Machine-learning estimates, not calculations

According to estimated r2SCAN+rVV10, the trigonal platinum diselenide (0001)/tetragonal Nb21S8(100) interface has a work of separation of 1.7 J/m².
At the estimated r2SCAN+rVV10 level, Cmc21 Sr2Nb2O7(010) on Fm-3m NaCl(100) shows a work of separation of 0.6 J/m².
At the estimated r2SCAN+rVV10 level, the tetragonal titanium aluminide (110)/tetragonal Hf3Ge2(110) interface shows a work of separation of 3.2 J/m².
According to estimated r2SCAN+rVV10, the C49 zirconium disilicide (010)/cubic trivanadium silicide (100) interface has a work of separation of 4.3 J/m².
At the estimated r2SCAN+rVV10 level, the hexagonal vanadium phosphide (10-10)/tetragonal Rb2HgO2(001) interface (remark: this method failed a lab check: work of separation) shows a work of separation of 0.3 J/m².
At the estimated r2SCAN+rVV10 level, the hexagonal Pd2Ge(10-10)/face-centered cubic nickel(111) interface shows a work of separation of 3.5 J/m².
According to estimated r2SCAN+rVV10, the cubic tantalum carbide (100)/monoclinic tantalum oxynitride (100) interface (remark: this method failed a lab check: work of separation) has a work of separation of 1.3 J/m².
At the estimated r2SCAN+rVV10 level, the hexagonal cobalt(0001)/cubic Laves phase LuIr2(100) interface shows a work of separation of 3.6 J/m².
According to estimated r2SCAN+rVV10, Fm-3m HoN(100) on F-43m ZnSe(100) has a work of separation of 1 J/m².
At the estimated r2SCAN+rVV10 level, the cubic cadmium telluride (110)/skutterudite cobalt triantimonide (110) interface shows a work of separation of 0.9 J/m².
According to estimated r2SCAN+rVV10, the cubic YZn(110)/tetragonal tin(110) interface has a work of separation of 2 J/m².
At the estimated r2SCAN+rVV10 level, C2/c PrNbO4(22-1) on R-3m MgAl2Se4(0001) shows a work of separation of 0.4 J/m².
At the estimated r2SCAN+rVV10 level, C2/m CuAl(10-1) on R-3m SrUO4(01-12) (remark: this method failed a lab check: work of separation) shows a work of separation of 1.7 J/m².
At the estimated r2SCAN+rVV10 level, cadmium(0001) bonded to magnesium silicon nitride (100) (remark: this method failed its lab check) shows a work of separation of 1 J/m².
At the estimated r2SCAN+rVV10 level, the Co2Si-type dinickel germanide (100)/cubic iron(100) interface shows a work of separation of 3.3 J/m².
At the estimated r2SCAN+rVV10 level, the orthorhombic FeAl6(001)/orthorhombic AgCu2PS4(010) interface (remark: this method failed a lab check: work of separation) shows a work of separation of 1.5 J/m².
At the estimated r2SCAN+rVV10 level, the face-centered cubic silver(111)/cubic cobalt disilicide (110) interface shows a work of separation of 2.3 J/m².
According to estimated r2SCAN+rVV10, the tetragonal Cs2HgO2(101)/trigonal CaMg2Sb2(0001) interface has a work of separation of 0.8 J/m².
According to estimated r2SCAN+rVV10, the orthorhombic perovskite SRO(010)/monoclinic Pd7Se2(001) interface has a work of separation of 2 J/m².
At the estimated r2SCAN+rVV10 level, P63/mmc Ti(0001) on I-42d CuGaSe2(103) (remark: this method failed a lab check: work of separation) shows a work of separation of 2.9 J/m².
At the estimated r2SCAN+rVV10 level, the cubic Laves phase YPt2(100)/bct protactinium(110) interface shows a work of separation of 4.1 J/m².
According to estimated r2SCAN+rVV10, I4/mmm In(101) on P4/nmm LaOBr(001) (remark: this method failed a lab check: work of separation) has a work of separation of 0.2 J/m².
At the estimated r2SCAN+rVV10 level, Rh(001) on Ta-ended Ta2N(10−11) (ε-Fe2N structure) (remark: this method has passed no lab check, and failed one on pairs that react) shows a work of separation of 6 J/m².
According to estimated r2SCAN+rVV10, the triclinic HZO(001) [baddeleyite (001)]/rhombohedral SnSb2Te4(0001) interface has a work of separation of 0.4 J/m².
At the estimated r2SCAN+rVV10 level, the layered perovskite Ca3Ti2O7(100)/α-B6O(01-12) interface shows a work of separation of 2.1 J/m².
At the estimated r2SCAN+rVV10 level, the L12-ordered CuAu3(111)/cotunnite-type barium hydride (100) interface (remark: this method failed a lab check: work of separation) shows a work of separation of 1.3 J/m².
According to estimated r2SCAN+rVV10, the cubic Pd3Sn(110)/cubic potassium selenide (110) interface (remark: this method failed a lab check: work of separation) has a work of separation of 1.3 J/m².
At the estimated r2SCAN+rVV10 level, the 413 MAX phase AlTi4N3(0001)/trigonal Ge2As2Te5(0001) interface (remark: this method failed a lab check: work of separation) shows a work of separation of 2.4 J/m².
At the estimated r2SCAN+rVV10 level, the CuAu-I-type platinum manganese (110)/cubic FeCo(110) interface shows a work of separation of 4.1 J/m².
At the estimated r2SCAN+rVV10 level, the B2 TmTl(111)/L12 ThRh3(111) interface shows a work of separation of 3 J/m².
According to estimated r2SCAN+rVV10, the cubic hafnium dodecaboride (111)/rhombohedral LiPb(01-12) interface has a work of separation of 1.8 J/m².
According to estimated r2SCAN+rVV10, antimony(0001) bonded to osmium dioxide (101) (remark: this method has passed no lab check, and failed one on pairs that react) has a work of separation of 0.9 J/m².